| Compound | Symmetry | Functional | Result |
|---|---|---|---|
| RbHoTaVO7 | P4/mmm | ML-r2SCAN shifted to the HSE06 gap | Abbe number (νd) 22 |
| monoclinic MnTaTlO6 | Cm, monoclinic | ML-r2SCAN+U | highest phonon frequency ω_max 853 cm⁻¹ |